Rough figures, taken from calculations and perturbed at random

Crystal & Space group & Case & Theory & Remark & Binding energy for all-neutral constituents [eV] \\
\hline
monoclinic HfO2 & P21/c & In on the Hf sublattice adjacent to the F interstitial & approximate HSE06 & In_Hf–F_i(0) can rearrange into a lower defect; the host may rearrange around In_Hf–F_i(0); In_Hf–F_i can rearrange into a lower defect; the host may rearrange around F_i(0); F_i can rearrange into a lower defect & 1.77 \\